Surrogate-model predictions

ML-estimated r2SCAN+rVV10 run on Sr(001) on ZnTiO3(10−14) (ilmenite structure) (remark: this method failed a lab check: a work of adhesion's change between two substrates) finished: work of separation = 1.5 J/m²